Task: estimate the ML-r2SCAN+rVV10 result for monoclinic InTaO$_{4}$ (010) with a cubic CdTe (110) overlayer.
Answer: shortest distance across 2.31 Å

Task: estimate the ML-r2SCAN+rVV10 result for cubic InP (100) with a hexagonal Pd$_{2}$Si (11-21) overlayer, coincidence cell 2.
Answer: shortest distance across 2.23 Å

Q: What does ML-r2SCAN+rVV10 give for cubic Si (110) with a cubic SrTiO$_{3}$ (110) overlayer?
A: The shortest distance across is 1.70 Å.

Q: What does ML-r2SCAN+rVV10 give for cubic CdTe (110) with a cubic TiN (100) overlayer?
A: The shortest distance across is 3.00 Å.

Task: estimate the ML-r2SCAN+rVV10 result for rhombohedral GeSb$_{2}$Te$_{4}$ (0001) with a SiC (110) [F-43m] overlayer.
Answer: shortest distance across 2.33 Å

Q: What does ML-r2SCAN+rVV10 give for wurtzite-derived Mg$_{2}$PN$_{3}$ (100) with a trigonal GaAsO$_{4}$ (0001) overlayer?
A: The shortest distance across is 1.88 Å.

Q: What does ML-r2SCAN+rVV10 give for 1T'-MoTe$_{2}$ (001) with a cubic AuZn (110) overlayer?
A: The shortest distance across is 2.77 Å.

Q: What does ML-r2SCAN+rVV10 give for hexagonal WSe$_{2}$ (0001) with a hexagonal HfB$_{2}$ (10-11) overlayer, coincidence cell 2?
A: The shortest distance across is 2.76 Å.